# Approximate values from a learned model for materials that may not exist

compound  space group  case  functional  result
Sb₂Ge₇(010) surface  #14  -  ML-RPBE  E_ad of H using RPBE 0.0 eV
W2MnNi2  P4/mbm  (201) surface  ML-r2SCAN  N adsorption energy (r2SCAN) -1.9 eV
FeCo₂Zn(110) surface  #225  -  an ML model of the study of adsorption in HSE06 (starting from r²SCAN's structures)  E_ad of O using HSE06 -0.5 eV
Sc₃ZnSb(001) surface  #129  -  an ML model of the study of adsorption in HSE06 (starting from r²SCAN's structures)  E_ad of O using HSE06 -0.9 eV